Predictions of a model fitted to DFT for possibly hypothetical materials (not simulated directly)

[ML-r2SCAN] fcc Au, isolated Ti solute atom: heat of solution with respect to the pure elemental solute = -1.16 eV
[ML-r2SCAN] W (Pm-3n), isolated Si solute atom: heat of solution with respect to the pure elemental solute = 0.19 eV
[ML-r2SCAN] Re (P63/mmc), isolated Sb solute atom: heat of solution with respect to the pure elemental solute = 1.67 eV